README: all listed values are machine-learned estimates of what the stated method would give and should not be cited as calculations or measurements. Some random noise has been added.

Here the impurity-modified work of separation for the Rh(111)-on-Ga2O3(010) (β-gallia structure) interface carrying O impurities at 8.7e14 cm⁻² (remark: this method failed a lab check: a work of adhesion's change between two substrates) is given by ML-predicted r2SCAN+rVV10 as 0.94 J/m2.
Entry for the Ag(111)/TiSi-ended Ti5Si3(10-11) (Mn5Si3 structure) junction incorporating 9.8 atoms/nm² of B (remark: not checked against measurements): ML-predicted r2SCAN relaxed interfacial work of separation = about 1.4 J/m2.
Entry for Hf-ended orthorhombic perovskite-type SrHfO3(101) coated with W(110), with B at a dose of 7.5e14 cm^-2 at the boundary (remark: this method failed a lab check: a work of adhesion's change between two substrates): ML-predicted r2SCAN+rVV10 relaxed separation energy per unit area = 2.05 J/m².
Note that the ML-predicted r2SCAN relaxed separation work (lower of the values for leaving the impurity on the film or on the substrate) for K(110) bonded to TiN(110) (rock salt structure) with C at 2.6 atoms per nm² in between (remark: not checked against measurements) is 0.98 J/m².
The predicted relaxed adhesion energy (work per area to split the interface, minimized over which surface keeps the impurity) for the Ag(111)-on-rock salt-type ZrN(001) interface carrying F at a dose of 2.9e14 cm^-2 (remark: not checked against measurements), using ML-predicted r2SCAN, is 0.4 J/m².
As for the NiAl(110)/HfO2(111) (baddeleyite structure) interface after the addition of 8.9 atoms of H per square nanometre (remark: this method failed a lab check: a work of adhesion's change between two substrates), the relaxed adhesion energy (work per area to split the interface, minimized over which surface keeps the impurity) with ML-predicted r2SCAN+rVV10 comes out at 0.85 J/m².
We report the ML-predicted r2SCAN separation energy per unit area (after relaxation, impurity kept on the side that minimizes the energy) for W(110) in contact with Si-ended Ti3SiC2(0001) (312 MAX structure) across an interface containing a sheet density of 7.4e14 Cl atoms per cm² (remark: not checked against measurements) as 0.1 J/m2.
For a system consisting of a layer of Sb(0001) on a substrate of W2C(111) (ζ-Fe2N structure) with 1/2 ML of Ti sandwiched between them (remark: this method has passed no lab check, and failed one on pairs that react), the ML-predicted r2SCAN+rVV10 work of separation (relaxed separated slabs minus the joined interface, per unit area, with the impurity on its preferred side) is 2.3 J/m².
For Ag(001) on B-type pentoxide-type Nb2O5(111) with Si at an areal density of 4.0 nm^-2 trapped beneath the film (remark: not checked against measurements), the relaxed film-substrate work of separation expected from ML-predicted r2SCAN is 0.8 J/m².
At the ML-predicted r2SCAN+rVV10 level, the relaxed interfacial work of separation for Si3N4(0001) (β-silicon nitride structure) covered first with S at an areal density of 10.0 nm^-2 and then with Ni(111) (remark: this method failed its lab check) is about 0.3 J/m2.
What does ML-predicted r2SCAN give for the relaxed separation energy per unit area of the In(101)/rock salt-type VC(110) junction incorporating Cl at an areal density of 8.9 nm^-2 (remark: not checked against measurements)? 0.66 J/m2.
Note on the Ca(111)/Al-ended 211 MAX-type V2AlC(0001) boundary decorated with 6.4e14 O atoms per square centimetre (remark: this method has passed no lab check, and failed one on pairs that react): relaxed work of separation (cost per unit area of detaching the film, with the impurity on the more favourable face) with ML-predicted r2SCAN+rVV10 is about 1.1 J/m².
If you need the interfacial work of separation (both surfaces relaxed, impurity retained by the one that binds it more strongly) for an interface holding 1.1e15 Cl atoms per square centimetre between Sb(0001) and HfO2(-111) (baddeleyite structure) (remark: this method failed a lab check: a work of adhesion's change between two substrates), ML-predicted r2SCAN+rVV10 gives about 0.4 J/m2.
Based on ML-predicted r2SCAN, the relaxed work of separation (impurity left on the energetically preferred surface) for the In(101)/rutile-type MgF2(110) interface with 7.1e14 atoms/cm² of S (remark: not checked against measurements) is estimated at 0.39 J/m2.
Note that the ML-predicted r2SCAN relaxed work of separation (cost per unit area of detaching the film, with the impurity on the more favourable face) for RuAl(110) on rhombohedral perovskite-type LaAlO3(10-14) with N at 11.1 atoms per nm² where the two meet (remark: not checked against measurements) is 1.2 J/m2.
Note that the ML-predicted r2SCAN work of separation (relaxed, with the impurity staying on whichever surface gives the lower energy) for Pt(111) deposited over N impurities at 9.8e14 cm⁻² on pseudobrookite-type Ta3N5(110) (remark: not checked against measurements) is about 0.4 J/m².
